Properties predicted by machine learning for possibly hypothetical materials (not first-principles results).

Task: estimate the ML-r²SCAN+rVV10 with HSE06 band edges result for a vacancy on the Ag sublattice (V(Ag)) in Ag₃Rb₃As₂ (R3̄m) (in the growth that favours it most) (remark: further charges may be stable).
Answer: midgap formation energy 0.96 eV

Q: What does ML-r²SCAN with HSE06 band edges give for a Ga antisite on the Ca site (Ga(Ca)) in Ga₂Ca₃As₄ (C2/c) (in the growth that favours it most) (remark: further charges may be stable)?
A: The midgap formation energy is 1.25 eV.